# Predictions of a model fitted to DFT

Within ML-r2SCAN+rVV10, melt-quenched amorphous Ta7Te69S24 (remark: a learned potential made the glass) is found to have a formation energy of -0.03 eV/atom.
GaP0.375Sb0.625/InAs0.8125P0.1875 on InP(001) was studied in ML-HSE06 + spin-orbit coupling (remark: this method failed a lab check), where its electron barrier from the first layer into the second equals -0.77 eV.
Within ML-r2SCAN meta-GGA, UPt2Si2 (space group Fmmm, no. 69) is found to have a plasma frequency of 2.29 eV.
Within ML-r2SCAN meta-GGA, Cs2Gd6N2Te7 (space group I-4c2, no. 120) is found to have a hole mass of 0.75 m_e.
a film of cubic GeTe(110) on rhombohedral InF3(10-14) was studied in ML-r2SCAN+rVV10 with HSE06 band edges, where its valence offset (film less substrate) equals 5.75 eV.
SrMgAl3 (space group I-4m2, no. 119) was studied in ML-r2SCAN meta-GGA, where its shear modulus equals 41.2 GPa.
Within ML-r2SCAN+rVV10, Th3C4Fe(110) (space group I-42m, no. 121) is found to have a surface energy of 1.39 J/m².
A neutral Ba vacancy defect in BaErAgS3 (space group C2/m, no. 12) (Ba-rich) was studied in ML-r2SCAN meta-GGA, where its defect formation energy equals 6.16 eV.
Within ML-r2SCAN meta-GGA, MnRhAs (space group P-62m, no. 189) is found to have a resistivity at 300 K of 89 μΩ cm.
the YNi3/AlGaN2(0001) interface was studied in ML-r2SCAN with HSE06 band edges (remark: this method failed a lab check), where its electron barrier equals 1.61 eV.
AgScP2S6 (space group P-31c, no. 163) was studied in ML-r2SCAN+rVV10, where its hole mass equals 2.34 m_e.
Within ML-r2SCAN+rVV10, Cu3Au(111) on NbB(111) (remark: this method failed a lab check) is found to have a work of separation of 3.36 J/m².
Within ML-r2SCAN+rVV10, melt-quenched amorphous Zr0.45Si0.36B0.19O0.972N0.622 (remark: a learned potential made the glass) is found to have a formation energy of -2.40 eV/atom.
Within ML-r2SCAN+U, Ca12Fe2SiWO18 (space group P-3m1, no. 164) is found to have a mean electron mass of 1.72 electron masses.
Within ML-r2SCAN+rVV10, CrCdGaS4 (space group Fmm2, no. 42) is found to have a hole mass of 1.63 m_e.
Within ML-r2SCAN meta-GGA, a-SiO2/(Al,Li)Ox/a-HfO2 (Al:Li = 50:50 in the interlayer) (remark: a learned potential made the glass; this method failed a lab check; the HfO2 is largely crystalline) is found to have a threshold shift of -0.511 V.
amorphous Al33Se47Te20 was studied in ML-r2SCAN+rVV10 (remark: a learned potential made the glass), where its density equals 4.27 g/cm³.
Within ML-r2SCAN+U, CrVF6 (space group R-3, no. 148) is found to have a hole mass of 12.0 m_e.
Within ML-r2SCAN meta-GGA, Ti6ScN2(110) (space group P4_2/mnm, no. 136) is found to have a work function of 3.50 eV.
ZrTi2O3 (space group P-62m, no. 189) was studied in ML-r2SCAN+U, where its shear modulus equals 132 GPa.
BaCoTaO5 (space group C2/c) was studied in ML-r2SCAN+U, where its energy of formation equals -2.66 eV per atom.
A single silicon impurity atom in fcc Cu was studied in ML-r2SCAN meta-GGA, where its heat of solution from its element equals -0.22 eV.
Ga4Ge2SeS (space group P3m1, no. 156) (temperature: 300) was studied in ML-r2SCAN+rVV10, where its mean lattice thermal conductivity with one isotope of each element at 300 K by the Boltzmann equation in r2SCAN equals 11.5 W/(m K).
NdTh2GaSnO8 (space group Cm) was studied in ML-HSE06 hybrid DFT (remark: 4f levels left out), where its predicted band gap equals 3.38 eV.